# Machine-learning estimates for materials that may not exist

ML-r²SCAN gives non-crystalline Sc$_{0.72}$Al$_{0.16}$Mg$_{0.12}$O$_{1.44}$ (remark: a learned potential made the glass) an energy of formation of -3.38 eV atom⁻¹.
ML-r²SCAN+D3 gives non-crystalline Se$_{0.73}$Ge$_{0.17}$Si$_{0.1}$ (remark: a learned potential made the glass) an energy of formation of -0.20 eV atom⁻¹.
ML-r²SCAN+D3 predicts that non-crystalline Se$_{0.71}$Ga$_{0.2}$Si$_{0.09}$ (remark: a learned potential made the glass) has an energy of formation of -0.36 eV atom⁻¹.
ML-r²SCAN+D3 gives non-crystalline Se$_{0.66}$Ge$_{0.19}$As$_{0.09}$Sb$_{0.06}$ (remark: a learned potential made the glass) an energy of formation of -0.14 eV atom⁻¹.
ML-r²SCAN gives non-crystalline silicon tantalum aluminum oxynitride (Si$_{0.58}$Ta$_{0.36}$Al$_{0.06}$O$_{1.284}$N$_{0.577}$) (remark: a learned potential made the glass) an energy of formation of -2.25 eV atom⁻¹.
ML-r²SCAN predicts that non-crystalline silicon magnesium tantalum oxynitride (Si$_{0.55}$Mg$_{0.35}$Ta$_{0.1}$O$_{1.551}$N$_{0.099}$) (remark: a learned potential made the glass) has an energy of formation of -2.80 eV atom⁻¹.
ML-r²SCAN+D3 predicts that non-crystalline S$_{0.74}$Te$_{0.16}$As$_{0.1}$ (remark: a learned potential made the glass) has an energy of formation of 0.06 eV atom⁻¹.
ML-r²SCAN gives non-crystalline Sc$_{0.5}$Al$_{0.29}$Si$_{0.16}$Ta$_{0.05}$O$_{1.63}$ (remark: a learned potential made the glass) an energy of formation of -3.34 eV atom⁻¹.
ML-r²SCAN+D3 predicts that non-crystalline S$_{0.56}$Si$_{0.44}$ (remark: a learned potential made the glass) has an energy of formation of -0.47 eV atom⁻¹.
ML-r²SCAN+D3 gives non-crystalline S$_{0.91}$Ge$_{0.09}$ (remark: a learned potential made the glass) an energy of formation of -0.04 eV atom⁻¹.
ML-r²SCAN+D3 predicts that non-crystalline Se$_{0.78}$As$_{0.22}$ (remark: a learned potential made the glass) has an energy of formation of 0.04 eV atom⁻¹.
ML-r²SCAN gives non-crystalline Sr$_{0.42}$Al$_{0.4}$Sc$_{0.18}$O$_{1.29}$ (remark: a learned potential made the glass) an energy of formation of -3.23 eV atom⁻¹.
ML-r²SCAN+D3 gives non-crystalline Se-Sb-Ge (30 at.% Sb and 10 at.% Ge, balance Se) (remark: a learned potential made the glass) an energy of formation of -0.18 eV atom⁻¹.
ML-r²SCAN+D3 gives non-crystalline Te$_{0.36}$Se$_{0.21}$As$_{0.17}$Ge$_{0.16}$Ga$_{0.1}$ (remark: a learned potential made the glass) an energy of formation of -0.08 eV atom⁻¹.
ML-r²SCAN gives non-crystalline silicon aluminum oxynitride (Si$_{0.54}$Al$_{0.46}$O$_{1.566}$N$_{0.136}$) (remark: a learned potential made the glass) an energy of formation of -2.81 eV atom⁻¹.
ML-r²SCAN+D3 predicts that non-crystalline S$_{0.81}$Si$_{0.14}$Sb$_{0.05}$ (remark: a learned potential made the glass) has an energy of formation of -0.24 eV atom⁻¹.